Estimates, from a fitted model

Columns: ML-estimated relative permittivity; ML-estimated enthalpy of formation from the elements [eV/atom]; ML-estimated band gap [eV]; ML-estimated Young's modulus [GPa]; ML-estimated highest phonon frequency [wavenumbers]
calcium erbium gadolinium oxide Ca<sub>4</sub>ErGd<sub>3</sub>O<sub>10</sub>: 20.1, -3.59, 5.5, 161, 657
Ba<sub>2</sub>YNb<sub>0.8</sub>Ta<sub>0.2</sub>Ce<sub>0.016</sub>O<sub>6.032</sub> [Fm-3m]: 43.2, -3.44, 3.8, 208, 825
Eu2O2(SeO4): 12.2, -2.42, 2.7, 122, 783
cesium selenide: 7.3, -1.32, 3.3, 15.3, 102
Ba<sub>5</sub>GeCl<sub>6</sub>O<sub>4</sub>: 9.4, -2.83, 4.7, 48.6, 590
CoTeWO<sub>6</sub>: 14.3, -1.62, 3.1, 90, 963
Cu<sub>3</sub>Si<sub>3</sub>Ga<sub>2</sub>O<sub>12</sub>: 8.5, -2.23, 3.2, 196, 1009
strontium niobium vanadium oxide Sr<sub>5</sub>Nb<sub>2</sub>V<sub>2</sub>O<sub>15</sub>: 17.0, -3.11, 3.3, 113, 924